Surrogate-model predictions

* 3C-SiC, Cuᵢ diffusion, neutral: ML-HSE06 migration barrier 1.49 eV